We used a machine-learned model to estimate what the named method would give for every value below; these are not calculations or measurements. Some random noise has been added.

Entry for the Ru(0001)/rutile-type RuO2(110) junction incorporating Cr at 10.2 atoms per nm² (remark: not checked against measurements): surrogate r²SCAN relaxed work of separation = about 3.25 J/m².
Density functional theory with surrogate r2SCAN+rVV10 puts the relaxed separation energy per unit area for Cr(110) bonded to Ta-ended TaN(0001) (tungsten carbide type) with 8.7 atoms/nm² of H in between (remark: this method has passed no lab check, and failed one on pairs that react) at 3.8 J/m².
Surrogate r²SCAN predicts the work of separation (relaxed separated slabs minus the joined interface, per unit area, with the impurity on its preferred side) for the Pt(001)/rutile-type IrO2(100) boundary decorated with 1.3e15 F atoms per square centimetre (remark: not checked against measurements) to be 1.6 J/m².
Property: relaxed separation energy per unit area; system: molybdenum disilicide-type WSi2(101) covered first with a sheet density of 4.6e14 C atoms per cm² and then with CuAu(101) (remark: this method has passed no lab check, and failed one on pairs that react); surrogate r2SCAN+rVV10 value: about 2.28 J/m².
Based on surrogate r²SCAN, the relaxed adhesion energy (work per area to split the interface, minimized over which surface keeps the impurity) for the Os(0001)/TiSi2(010) (C54 type) stack with Cr at 1/3 monolayer coverage between the layers (remark: not checked against measurements) is estimated at 4.54 J/m².
